Surrogate-model predictions

formula & method & remark & work of separation W$_{sep}$ [J/m^2] \\
\hline
Ir(111)/GaPO$_4$(01$\bar{1}$2) interface & ML-r2SCAN+rVV10 & this method failed a lab check: a work of adhesion's change between two substrates & 1 \\
hexagonal VP(10$\bar{1}$0)/cubic LaMg(110) junction & ML-r2SCAN+rVV10 & - & 2.4 \\
tetragonal ZrAl$_3$(101)/body-centered tetragonal In(110) junction & ML-r2SCAN+rVV10 & - & 2 \\
hexagonal LaSeF(10$\bar{1}$2)/cubic PbS(111) junction & ML-r2SCAN+rVV10 & - & 0.8 \\
hexagonal Sr(0001)/A15 Nb$_3$Au(100) junction & ML-r2SCAN+rVV10 & - & 2.2 \\
tetragonal Nb$_5$Te$_4$(110)/hexagonal MgTe(10$\bar{1}$0) junction & ML-r2SCAN+rVV10 & this method failed a lab check: work of separation & 0.6 \\
Pm-3m Ti3AlN(111) on P41212 SiO2(101) & ML-r2SCAN+rVV10 & this method failed a lab check: work of separation & 2.9 \\
orthorhombic FeB(210)/cubic CsPbBr$_3$(110) junction & ML-r2SCAN+rVV10 & this method failed a lab check: work of separation & 0.5 \\
hexagonal MnBi(10$\bar{1}$0)/cubic FeCo(110) junction & ML-r2SCAN+rVV10 & - & 2.4 \\
orthorhombic ZrSi(010)/α-CdP$_2$(100) junction & ML-r2SCAN+rVV10 & this method failed a lab check: work of separation & 1.1 \\
hexagonal Co(0001)/orthorhombic Cu$_3$Sn(001) junction & ML-r2SCAN+rVV10 & - & 2.9 \\
cubic BaNbO$_3$(100)/orthorhombic CaNb$_2$O$_4$(100) junction & ML-r2SCAN+rVV10 & this method failed a lab check: work of separation & 1.6 \\
monoclinic MoO$_2$(010)/hexagonal BeO(11$\bar{2}$0) junction & ML-r2SCAN+rVV10 & this method failed a lab check: work of separation & 0.4 \\
Pnma PtGe(001) on Pnma SrNbO3(010) & ML-r2SCAN+rVV10 & - & 1.7 \\
rhombohedral Pt$_3$Te$_4$(0001)/orthorhombic YSi(001) junction & ML-r2SCAN+rVV10 & - & 1.1 \\
tetragonal MoSi$_2$(101)/tetragonal WSi$_2$(101) junction & ML-r2SCAN+rVV10 & - & 5.4 \\